Calculated results with some random noise added

Q: What does approximate HSE give for a C atom occupying an O lattice site neighboring the H interstitial (C_O–Hᵢ) in monoclinic zirconia (P2₁/c, no. 14) (remark: C_O–H_i(+7) may not be converged; C_O(+6) may not be converged)?
A: The complex binding energy for Fermi level at the host's own trapped hole's level (energy released on pairing) is -0.69 eV.

Q: What does approximate HSE give for a Mg atom occupying a Hf lattice site neighboring a W atom occupying a Hf lattice site (MgHf–WHf) in monoclinic hafnium oxide (P2₁/c, no. 14)?
A: The complex binding energy for neutral defects (energy released on pairing) is 4.83 eV.

Task: estimate the approximate HSE result for B on Mg's site next to a vacancy of Mg in MgO (Fm-3m).
Answer: complex binding energy for (B_Mg-v_Mg)⁰ formed from B_Mg⁺¹ + v_Mg⁻¹ (energy released on pairing) 1.45 eV

Task: estimate the approximate HSE result for Hf on Al's site next to a vacancy of Al in α-Al2O3 (R-3c) (remark: v_Al can rearrange into a lower defect).
Answer: complex binding energy for (Hf_Al-v_Al)⁺¹ formed from Hf_Al⁺¹ + v_Al⁰ (energy released on pairing) 1.22 eV

Q: What does approximate HSE give for a Sc atom occupying a Hf lattice site neighboring an Y atom occupying a Zr lattice site (ScHf–YZr) in ordered Hf₀.₅Zr₀.₅O₂ (Pc, no. 7) (ordered alloy phase)?
A: The complex binding energy for EF = Ev + Eg/2 (energy released on pairing) is -0.16 eV.

Task: estimate the approximate HSE result for Al at a substitutional site neighboring the H interstitial (Al_Ge–Hᵢ) in Ge (germanium).
Answer: complex binding energy for (Al_Ge-Hᵢ)⁰ formed from Al_Ge⁻¹ + Hᵢ⁺¹ (energy released on pairing) 0.82 eV

Q: What does approximate HSE give for a Cd atom occupying a Ga lattice site neighboring a P atom occupying a N lattice site (CdGa–PN) in GaN (gallium nitride) (remark: Cd_Ga–P_N can rearrange into a lower defect)?
A: The complex binding energy for n-type limit, EF = Ec (energy released on pairing) is 0.21 eV.

Task: estimate the approximate HSE result for Ga on As's site next to Si on As's site in zinc-blende GaAs (F-43m).
Answer: complex binding energy for (Ga_As-Si_As)⁻¹ formed from Ga_As⁰ + Si_As⁻¹ (energy released on pairing) -0.24 eV